Estimated by a model fitted to DFT

With ML-predicted HSE06, we obtain for the Hf vacancy beside an As_Hf substitution in HfO2 [Pca21] (remark: shallow levels aren't counted) a ε(-5/-7) measured down from the conduction band edge of 0.64 eV.